Q: What does ML-hybrid DFT (HSE06) give for a (110) slab of WNd₂O₆ in C2/c (from the bulk band edges) (remark: 4f levels left out)?
A: The ionization energy is 7.05 eV.

Q: What does ML-DFT (r2SCAN) give for a (111) slab of TiZnBi₂O₆ in P2 (from the bulk band edges)?
A: The ionization energy is 6.35 eV.

Task: estimate the ML-DFT (r2SCAN) result for Se in Mo at 600 K.
Answer: free energy of segregation to grain boundaries -1.47 eV

Q: What does ML-r²SCAN+rVV10 give for an isolated Ru impurity in P in Cmce?
A: The heat of solution from its element is 0.59 eV.